Estimates, from a fitted model

ML-estimated Debye temperature Θ_D [kelvin]:
BaSn4, 179
LiAg15Te6Cl4, 133
Mg2Al11, 434
Dy2Co3Ge5, 355
Te2Zn, 210
PdS5Ta, 225
CuMgPt2, 299
Ca3.71Nd0.29Bi3, 184
Ge5Ni4 (P-4c2), 363
Mn3O8Sn, 643
F5N7, 155
Mo0.97Re0.03, 450
IrLaSb, 226
Y2Ni3B6 (Cmmm), 623
As2Hg2N7, 246
Ba2Zr2Sb2Br2O, 191
EuAu2P2, 200
Y0.96O0.04 (Fm-3m), 244
Pt0.76Rh3.24, 417
Ca2Pd2Sn, 234
W0.2Se0.8O2, 267
Si2Te9, 150
TbCu6.11Ga5.89, 363
Cs2Er2Se5, 168
CaSn2Rh2, 254
InTbTm, 193
CeVSb2.4P0.6, 235
AsEu3Si2, 254
Au2Ir2O7, 301
V0.71Nb0.29, 324
Nb10Ni3Se10, 284
AgGePr, 286